Surrogate-model predictions

1. wurtzite ZnO, Ag substituting for Zn next to an I atom occupying an O site: ML-predicted HSE06 (remark: shallow levels aren't counted) E_C − ε(+3/+2) 2.4 eV
2. HfSiO4 (I41/amd), N_O-Mn_i complex: surrogate HSE06 (remark: shallow levels aren't counted) transition level below conduction band (+1/0) 3.32 eV